Surrogate-model predictions

When CuAu(110)/Ag(100) is calculated with ML-predicted r2SCAN+rVV10, the work per unit area to separate the interface into two free surfaces is 2.5 J/m².

When PtSb(10$\bar{1}$1)/ScNi$_2$(110) is calculated with ML-predicted r2SCAN+rVV10, the work per unit area to separate the interface into two free surfaces is 3.4 J/m².

When ScPt(110)/Pd$_3$S(110) is calculated with ML-predicted r2SCAN+rVV10, the work per unit area to separate the interface into two free surfaces is 3.2 J/m².

When MnPt(110)/Ti(10$\bar{1}$1) is calculated with ML-predicted r2SCAN+rVV10, the work per unit area to separate the interface into two free surfaces is 4.8 J/m².